According to an ML model of the study of adsorption in HSE06 (starting from r²SCAN+rVV10's structures), the Be4TeSe3 (010) surface (#25) has an adsorption energy E_ads of CO calculated with the HSE06 hybrid functional of -0.70 eV.